Ti3W2N (Immm), (001) surface / ML-RPBE / *OOH adsorption energy ΔE from RPBE: 2.03 eV
NaCl(100) grown on FeAlS$_{2}$(101) [I$\bar{4}$2d] / ML-r2SCAN+rVV10 with HSE06 band edges / band offset VBM(NaCl) − VBM(FeAlS$_{2}$): -3.29 eV
GeAsSe(001) covered by NbTe$_{2}$(10$\bar{1}$) / ML-r2SCAN+rVV10 with HSE06 band edges (remark: this method failed a lab check) / n-type Schottky barrier height: 1.10 eV
AlMgPS (R3m) / ML-DD-RSH-CAM / estimated E$_{gap}$: 3.60 eV
Se$_{0.51}$Sb$_{0.31}$Te$_{0.18}$ glass / ML-r2SCAN+rVV10 (remark: a learned potential made the glass) / mass density (ρ): 5.34 g/cm^3
Mn$_{2}$SrRaO$_{6}$(10$\bar{1}$1) slab (P6$_{3}$/mmc) / ML-r2SCAN+U / ionization potential (IP): 4.37 eV
CuSi2N3 (P-1) / ML-DFT (r2SCAN) / estimated E$_{gap}$: 1.96 eV
silicon tantalum yttrium oxynitride glass (Si$_{0.42}$Ta$_{0.35}$Y$_{0.23}$O$_{1.073}$N$_{0.658}$) / ML-DFT (r2SCAN) (remark: a learned potential made the glass) / formation energy E$_{f}$: -2.35 eV per atom
monoclinic LaYPtSe₅ (C2/c, No. 15) / ML-DFT (r2SCAN) / B$_{0}$: 56 GPa
AgCu$_{3}$Ca$_{2}$As$_{4}$ (P$\bar{4}$m2) / ML-DFT (r2SCAN) / B$_{0}$: 82 GPa
amorphous Si76Mg11Ge7Al6 oxynitride with 20% N / ML-r2SCAN+rVV10 (remark: a learned potential made the glass) / ΔE$_{f}$: -2.46 eV per atom
Bi3AsSe6 (P-1), Bi vacancy, in the growth that favours it most / ML-r2SCAN+rVV10 with HSE06 band edges (remark: further charges may be stable) / defect formation energy at mid-gap: 0.81 eV
Si$_{0.51}$P$_{0.3}$Al$_{0.13}$B$_{0.06}$O$_{2.06}$ glass / ML-r2SCAN+rVV10 (remark: a learned potential made the glass) / ΔE$_{f}$: -2.76 eV per atom
CdNiPuO6 (C2/c) / ML-r2SCAN+U / effective mass of holes: 6.1 m₀
RuLa$_{2}$ (I4/mcm) / ML-DFT (r2SCAN) / B$_{0}$: 52 GPa
CuPdLa$_{2}$(100) slab (P2$_{1}$/m) / ML-DFT (r2SCAN) / workfunction: 2.60 eV
Sr14PaIn4N2O6 (P21) / ML-hybrid DFT (HSE06) / estimated E$_{gap}$: 0.00 eV
KHg$_{2}$SeO$_{3}$Cl$_{3}$ (P$\bar{1}$) / ML-hybrid DFT (HSE06) / high-frequency dielectric constant ε$_{∞}$: 3.22
a-Dy$_{0.9}$Zr$_{0.1}$O$_{1.55}$/1L MoSe$_{2}$ interface / ML-r2SCAN with hybrid band edges (remark: a learned potential made the glass; this method failed a lab check; 4f levels left out) / band offset CBM(Dy$_{0.9}$Zr$_{0.1}$O$_{1.55}$) − CBM(MoSe$_{2}$): 2.89 eV
AlInN$_{2}$(010) [wurtzite (10-10)] covered by ZnGa$_{2}$Se$_{4}$(001) / ML-r2SCAN+rVV10 (remark: this method failed a lab check) / work of separation: 1.55 J m⁻²
BaSrAuSb (F-43m), Te on Ba's site / ML-hybrid DFT (HSE06) (remark: further charges may be stable) / (+/0) defect level above the top of the valence band: 0.33 eV
BaSrTi$_{2}$O$_{6}$(110) [perovskite (100)] covered by Sb(0001) / ML-r2SCAN+rVV10 with HSE06 band edges (remark: this method failed a lab check) / n-type Schottky barrier height: 0.74 eV
ZrSc$_{2}$P$_{3}$ (Pnma) / ML-DFT (r2SCAN) / intrinsic resistivity at 300 K: 18.3 μΩ cm
Ga$_{2}$W(0001) slab (P6$_{2}$22) / ML-DFT-PBEsol / surface energy σ: 1.69 J m⁻²
InGaAs (In content 93.75%)/InGaAs (In content 6.25%) interface, strained to InAs (110) / ML-HSE06+SOC (remark: this method failed a lab check) / band offset VBM(In$_{0.9375}$Ga$_{0.0625}$As) − VBM(In$_{0.0625}$Ga$_{0.9375}$As): -0.26 eV
amorphous Hf79Sc21 oxide / ML-r2SCAN+rVV10 (remark: a learned potential made the glass) / modulus of elasticity in tension: 149 GPa
CoPtS$_{4}$ (2L) / ML-r2SCAN+rVV10 (remark: this method failed a lab check) / work of separation: 0.683 J m⁻²
amorphous Si86Ta8Al6 oxynitride with 30% N / ML-DFT (r2SCAN) (remark: a learned potential made the glass) / formation energy E$_{f}$: -2.26 eV per atom
Sc$_{4}$SrO$_{7}$ (Pmn2$_{1}$), oxygen self-interstitial / ML-hybrid DFT (HSE06) (remark: further charges may be stable) / (0/-) defect level above the top of the valence band: 1.92 eV
V$_{6}$Ba$_{4}$O$_{19}$ (I23) / ML-r2SCAN, quasi-harmonic to first order / α$_{V}$/3 at room temperature (r2SCAN): 10.9 10⁻⁶/K
monoclinic ErNi₂LaO₅ (P2₁/c, No. 14) / ML-r2SCAN+U (remark: 4f levels left out) / estimated E$_{gap}$: 2.91 eV
Fe$_{0.69}$P$_{0.16}$B$_{0.15}$ glass / ML-DFT (r2SCAN) (remark: a learned potential made the glass) / mass density (ρ): 6.94 g/cm^3